- Eu2In3FeGe8Ir8 [I-42m]: ML-evGW0 estimated energy gap 0.34 eV